Approximate values from a learned model for possibly hypothetical materials (not first-principles results).

Calculations on a-Pd$_{28}$Si$_{72}$ (ρ = 2.402 g/cm³) with ML-r2SCAN (remark: a learned potential made the glass) yield a static dielectric constant of 17.8.
Calculations on a-La$_{0.71}$Si$_{0.29}$O$_{1.645}$ with ML-r2SCAN (remark: a learned potential made the glass) yield a static dielectric constant of 19.4.
Calculations on a-B$_{0.3}$Al$_{0.28}$Sr$_{0.27}$Si$_{0.15}$O$_{1.44}$ with ML-r2SCAN (remark: a learned potential made the glass) yield a static dielectric constant of 7.5.
Calculations on a-SiBO$_{x}$N$_{y}$ (Si:B = 95:5, O:N = 48:52) with ML-r2SCAN (remark: a learned potential made the glass) yield a static dielectric constant of 6.11.
Calculations on amorphous Al51Hf33Zr16 oxynitride with 55% N with ML-r2SCAN (remark: a learned potential made the glass) yield a static dielectric constant of 17.8.
Calculations on a-In$_{0.51}$Sn$_{0.32}$Al$_{0.11}$Ga$_{0.06}$O$_{1.66}$ with ML-r2SCAN (remark: a learned potential made the glass) yield a static dielectric constant of 14.8.
Calculations on amorphous Si85Mo10Ba5 oxide with ML-r2SCAN (remark: a learned potential made the glass) yield a static dielectric constant of 4.90.
With ML-r2SCAN, we obtain for amorphous Sn52Zn25Fe12Zr11 oxide (remark: a learned potential made the glass) a static dielectric constant of 15.5.
Calculations on amorphous In41As35W24 oxide with ML-r2SCAN (remark: a learned potential made the glass) yield a static dielectric constant of 11.5.
With ML-r2SCAN, we obtain for a-SiYBAlO$_{x}$N$_{y}$ (Si:Y:B:Al = 54:25:13:8, O:N = 82:18) (remark: a learned potential made the glass) a static dielectric constant of 8.4.
With ML-r2SCAN, we obtain for a-ZrScO$_{x}$N$_{y}$ (Zr:Sc = 62:38, O:N = 94:6) (remark: a learned potential made the glass) a static dielectric constant of 23.6.
Calculations on amorphous Hf80Zr13B7 oxynitride with 55% N with ML-r2SCAN (remark: a learned potential made the glass) yield a static dielectric constant of 25.2.
With ML-r2SCAN, we obtain for a-Ga$_{46}$Se$_{16}$Te$_{38}$ (remark: a learned potential made the glass) a static dielectric constant of 14.6.
Calculations on amorphous K35Al36Se29 with ML-r2SCAN (remark: a learned potential made the glass) yield a static dielectric constant of 10.6.
Calculations on a-In$_{0.51}$Al$_{0.49}$O$_{1.5}$ with ML-r2SCAN (remark: a learned potential made the glass) yield a static dielectric constant of 12.3.
With ML-r2SCAN, we obtain for a-C$_{32}$Fe$_{9}$H$_{16}$Si$_{43}$ (ρ = 2.603 g/cm³) (remark: a learned potential made the glass) a static dielectric constant of 12.3.
With ML-r2SCAN, we obtain for a-B$_{0.56}$Ge$_{0.35}$Si$_{0.09}$O$_{1.72}$ (remark: a learned potential made the glass) a static dielectric constant of 4.25.
With ML-r2SCAN, we obtain for a-Si$_{0.63}$Nb$_{0.29}$Bi$_{0.08}$O$_{2.105}$ (remark: a learned potential made the glass) a static dielectric constant of 7.5.
Calculations on a-Ga$_{55}$Se$_{31}$Te$_{14}$ with ML-r2SCAN (remark: a learned potential made the glass) yield a static dielectric constant of 15.4.
Calculations on a-SiAlYO$_{x}$N$_{y}$ (Si:Al:Y = 60:25:15, O:N = 70:30) with ML-r2SCAN (remark: a learned potential made the glass) yield a static dielectric constant of 8.5.
Calculations on a-Ge$_{29}$S$_{12}$Si$_{30}$Te$_{29}$ with ML-r2SCAN (remark: a learned potential made the glass) yield a static dielectric constant of 16.1.
With ML-r2SCAN, we obtain for amorphous Ta88Mg12 oxide (remark: a learned potential made the glass) a static dielectric constant of 18.3.
With ML-r2SCAN, we obtain for a-Ta$_{0.49}$La$_{0.31}$Hf$_{0.2}$O$_{2.09}$ (remark: a learned potential made the glass) a static dielectric constant of 20.3.
With ML-r2SCAN, we obtain for a-S$_{29}$Sn$_{15}$Te$_{22}$Ti$_{34}$ (remark: a learned potential made the glass) a static dielectric constant of 28.7.
Calculations on amorphous Si78Ba22 oxide with ML-r2SCAN (remark: a learned potential made the glass) yield a static dielectric constant of 6.65.
Calculations on a-Ta$_{0.78}$La$_{0.1}$Bi$_{0.08}$Si$_{0.04}$O$_{2.3}$ with ML-r2SCAN (remark: a learned potential made the glass) yield a static dielectric constant of 19.2.
With ML-r2SCAN, we obtain for amorphous Zr94Ti6 oxide (remark: a learned potential made the glass) a static dielectric constant of 24.3.
Calculations on amorphous Al55Ti37Ta8 oxide with ML-r2SCAN (remark: a learned potential made the glass) yield a static dielectric constant of 15.6.
Calculations on amorphous Si61W27H7O5 at 1.671 g/cm³ with ML-r2SCAN (remark: a learned potential made the glass) yield a static dielectric constant of 13.7.
Calculations on a-In$_{0.76}$Li$_{0.24}$O$_{1.26}$ with ML-r2SCAN (remark: a learned potential made the glass) yield a static dielectric constant of 14.8.
Calculations on a-B$_{0.45}$Ca$_{0.45}$P$_{0.1}$O$_{1.375}$ with ML-r2SCAN (remark: a learned potential made the glass) yield a static dielectric constant of 8.4.
Calculations on amorphous Hf42Fe39Al19 oxide with ML-r2SCAN (remark: a learned potential made the glass) yield a static dielectric constant of 16.1.